Estimated by a model fitted to DFT

With estimated r2SCAN+rVV10, we obtain for NiAl(110) with a Zr$_3$Te(110) overlayer a work of separation of 3.7 J/m².

Calculations on F-43m InP(110) on I4/mmm Ba2PbO4(001) with estimated r2SCAN+rVV10 yield a work of separation of 0.8 J/m².